Neural-network predictions for possibly hypothetical materials (not first-principles results):

crystal	theory	remark	result
Sn(100)/Mo2C(110)	ML-r²SCAN+rVV10	this method failed a lab check	separation work 2.8 J/m2
amorphous Bi77Hf15Si8 oxynitride with 47% N	ML-r²SCAN with HSE06's shift	a learned potential made the glass; this method failed a lab check	predicted Tauc band gap 2.4 eV